Surrogate-model predictions

An interstitial Na atom immediately neighbouring the C_O substitutional defect in monoclinic HfO2 in P21/c was studied in ML-estimated HSE06 (remark: shallow levels aren't counted), where its +5/+2 thermodynamic level (from VBM) equals 2.62 eV.

C on O's site next to Cd on La's site in A-type La2O3 was studied in ML-predicted HSE06 (remark: shallow levels aren't counted), where its -1/-2 charge-state transition energy above the VBM equals 3.41 eV.

A complex of W on the Al site and a N_i interstitial in α-Al2O3 was studied in estimated HSE06 (remark: shallow levels aren't counted), where its transition level above valence band (+5/+4) equals 0.45 eV.

The Sn-on-Ge substitution and substitutional Cu on the Ge site on neighbouring sites in quartz-type GeO2 was studied in surrogate HSE06 (remark: shallow levels aren't counted), where its +1/0 level, VBM-referenced equals 0.71 eV.

Within ML-HSE06, the Ca_Si-Cu_C pair in 4H-SiC in P63mc (remark: shallow levels aren't counted) is found to have a transition level for +1/0 relative to the VBM of 0.69 eV.

A Ba_Si substitution next to P substituting for O in alpha-quartz SiO2 was studied in surrogate HSE06 (remark: shallow levels aren't counted), where its location of ε(+2/+1) above the valence band edge equals 1.86 eV.

A complex of S in place of one N atom and substitutional Ta on the Si sublattice in β-Si3N4 was studied in ML-HSE06 (remark: shallow levels aren't counted), where its ε(+2/+1) referenced to the valence band edge equals 2.68 eV.

The Ge_Al-Mn_Al complex in wurtzite AlN was studied in surrogate HSE06 (remark: shallow levels aren't counted), where its ε(+2/+1) referenced to the valence band edge equals 0.8 eV.